Compound, Space group, Method, Remark, Predicted band gap [eV]
trigonal Ba4O3(OH)2, P-3m1, ML-HSE06, -, 4.07
InGaS2F2, P21, ML-HSE06, -, 3.23
SrLa3MgAlO8, Pmc21, ML-HSE06, -, 4.67
monoclinic Sr3Sb2O10, C2/m, ML-HSE06, -, 3.64
triclinic C21H14IFO2S, P-1, ML-HSE06, -, 3.42
rhombohedral CaSc4SnS8, R3m, ML-HSE06, -, 1.75
monoclinic PbPr2Ge2S8, Cc, ML-HSEsol, 4f levels left out, 3.00
Pt3Ga, Imm2, ML-HSE06, -, 0.00